A fitted model's guesses for materials that may not exist.

According to ML-r2SCAN, largely disordered Zr3Pt in contact with a-ZrO2 (remark: a learned potential made the glass; this method failed a lab check) has an effective work function (EWF) of 3.62 eV.

At the ML-r2SCAN level, crystalline Mo3Tc in contact with a-Al2O3 (remark: a learned potential made the glass; this method failed a lab check) shows an effective work function (EWF) of 4.31 eV.

According to ML-r2SCAN, crystalline MoWC2 in contact with a-ZrO2, with 7 interfacial O atoms per nm² (remark: a learned potential made the glass; this method failed a lab check) has an effective work function (EWF) of 4.39 eV.

At the ML-r2SCAN level, crystalline Ta3HfN4 in contact with a-Al2O3 (remark: a learned potential made the glass; this method failed a lab check) shows an effective work function (EWF) of 4.72 eV.

At the ML-r2SCAN level, crystalline W3MoC4 on amorphous Al2O3 with 2 O/nm² between them (remark: a learned potential made the glass; this method failed a lab check) shows an effective work function (EWF) of 4.99 eV.

At the ML-r2SCAN level, crystalline W3TiN4 in contact with a-ZrO2, with 7 interfacial O atoms per nm² (remark: a learned potential made the glass; this method failed a lab check) shows an effective work function (EWF) of 4.96 eV.

According to ML-r2SCAN, crystalline TaW in contact with a-ZrO2 (remark: a learned potential made the glass; this method failed a lab check) has an effective work function (EWF) of 3.79 eV.

According to ML-r2SCAN, Ir3Ru in contact with a-Al2O3 (remark: a learned potential made the glass; this method failed a lab check) has an effective work function (EWF) of 4.87 eV.

According to ML-r2SCAN, largely disordered Zr3Ni on amorphous Al2O3 (remark: a learned potential made the glass; this method failed a lab check) has an effective work function (EWF) of 3.60 eV.

At the ML-r2SCAN level, crystalline CdW in contact with a-HfO2, with 2 interfacial O atoms per nm² (remark: a learned potential made the glass; this method failed a lab check) shows an effective work function (EWF) of 4.09 eV.

According to ML-r2SCAN, Ti3Ru in contact with a-ZrO2, with 4.5 interfacial O atoms per nm² (remark: a learned potential made the glass; this method failed a lab check) has an effective work function (EWF) of 3.68 eV.

According to ML-r2SCAN, IrSi3 in contact with a-SiO2 (remark: a learned potential made the glass; this method failed a lab check) has an effective work function (EWF) of 4.26 eV.

At the ML-r2SCAN level, Ti3Sc in contact with a-SiO2 (remark: a learned potential made the glass; this method failed a lab check) shows an effective work function (EWF) of 3.47 eV.

According to ML-r2SCAN, MoRu in contact with a-ZrO2 (remark: a learned potential made the glass; this method failed a lab check) has an effective work function (EWF) of 4.17 eV.

According to ML-r2SCAN, crystalline MoOs in contact with a-HfO2, with 2 interfacial O atoms per nm² (remark: a learned potential made the glass; this method failed a lab check) has an effective work function (EWF) of 4.45 eV.

According to ML-r2SCAN, Ni3Al on amorphous Al2O3 (remark: a learned potential made the glass; this method failed a lab check) has an effective work function (EWF) of 4.26 eV.

According to ML-r2SCAN, Ta3Ir in contact with a-Al2O3 (remark: a learned potential made the glass; this method failed a lab check) has an effective work function (EWF) of 3.94 eV.

According to ML-r2SCAN, Bi3Ba in contact with a-HfO2, with 2 interfacial O atoms per nm² (remark: a learned potential made the glass; this method failed a lab check) has an effective work function (EWF) of 4.02 eV.

According to ML-r2SCAN, PdV in contact with a-HfO2 (remark: a learned potential made the glass; this method failed a lab check) has an effective work function (EWF) of 4.13 eV.

According to ML-r2SCAN, AlSi3 in contact with a-Al2O3 (remark: a learned potential made the glass; this method failed a lab check) has an effective work function (EWF) of 3.80 eV.

According to ML-r2SCAN, FeW in contact with a-SiO2 (remark: a learned potential made the glass; this method failed a lab check) has an effective work function (EWF) of 4.25 eV.

At the ML-r2SCAN level, BaNi in contact with a-Al2O3 (remark: a learned potential made the glass; this method failed a lab check) shows an effective work function (EWF) of 3.26 eV.

At the ML-r2SCAN level, crystalline TaLu in contact with a-ZrO2, with 4.5 interfacial O atoms per nm² (remark: a learned potential made the glass; this method failed a lab check) shows an effective work function (EWF) of 3.49 eV.

At the ML-r2SCAN level, ZnTa in contact with a-Al2O3 (remark: a learned potential made the glass; this method failed a lab check) shows an effective work function (EWF) of 3.90 eV.

According to ML-r2SCAN, SiTi in contact with a-Al2O3 (remark: a learned potential made the glass; this method failed a lab check) has an effective work function (EWF) of 3.89 eV.

According to ML-r2SCAN, AlLu in contact with a-HfO2 (remark: a learned potential made the glass; this method failed a lab check) has an effective work function (EWF) of 3.35 eV.

At the ML-r2SCAN level, NbSn on amorphous ZrO2 with 4.5 O/nm² between them (remark: a learned potential made the glass; this method failed a lab check) shows an effective work function (EWF) of 4.26 eV.

According to ML-r2SCAN, Lu3Be in contact with a-Al2O3 (remark: a learned potential made the glass; this method failed a lab check) has an effective work function (EWF) of 3.41 eV.

According to ML-r2SCAN, crystalline Ta3TiN4 in contact with a-SiO2 (remark: a learned potential made the glass; this method failed a lab check) has an effective work function (EWF) of 4.97 eV.

At the ML-r2SCAN level, CoTi on amorphous HfO2 (remark: a learned potential made the glass; this method failed a lab check) shows an effective work function (EWF) of 3.68 eV.

According to ML-r2SCAN, crystalline TiAgC2 in contact with a-Al2O3 (remark: a learned potential made the glass; this method failed a lab check) has an effective work function (EWF) of 4.09 eV.

According to ML-r2SCAN, LuPt in contact with a-HfO2, with 2 interfacial O atoms per nm² (remark: a learned potential made the glass; this method failed a lab check) has an effective work function (EWF) of 3.68 eV.